Surrogate-model predictions

| Crystal | Method | Work of separation [J/m²] |
|---|---|---|
| Pm-3m ScPt(110) on Pnma Co2Si(101) | ML-estimated r2SCAN+rVV10 | 3.63 |
| Nb(110)/LiGa(110) junction | ML-estimated r2SCAN+rVV10 | 2.59 |